Estimates, from a fitted model

# ML-estimated room-temperature thermal conductivity [W/(m K)]; ML-estimated enthalpy of formation ΔH_f [eV/atom]
AgCu3Se2: 0.454 -0.19
MgAs: 2.34 -0.59
P-3m1 Ho2YbBi2: 1.27 -0.9
Rb3BSe3: 0.76 -1.1
CsAg2Cl3: 0.194 -1.2
Ho2Te3: 1.36 -1.6
Ta4Al3GeAu3Se10: 1.03 -0.72
Zn6SeS5: 7.0 -1.0
MgFeSb: 7.8 -0.25
Sb2Se0.45S2.55: 1.03 -0.28
AgSnF3: 0.56 -1.9
YbYTe3: 0.99 -1.5
YTi2FeO7: 2.86 -3.1
CaMg6Ta2N8: 3.96 -1.2
Cd0.58Pb0.42F2: 1.32 -2.4
PAsSe2: 1.57 -0.12
Mg0.49Ba0.51O: 2.71 -3.0
Ho2Er2Si6Bi2O21: 2.05 -3.1
Sm3Si5Ru4: 13.2 -0.9
Cd1.3Au0.7: 90 -0.15
CaCdP2 (No. 122): 2.09 -0.73
Nd(InO2)3: 5.3 -2.4
TmGaO3: 7.3 -3.1
CrTe2Ag: 0.64 -0.32
Ca2As2O7: 3.92 -2.4
Bi2.97Pb0.03Co5O12: 3.67 -1.3
GdYIn2NiAu: 14.4 -0.67
Mn3Rh0.1Au0.9: 11.6 -0.12
ScOI: 4.04 -2.8
Cs2RbCSeS2: 0.53 -1.0
V0.2Ta0.8C0.96: 25.7 -0.70
TiRhSb: 14.3 -0.9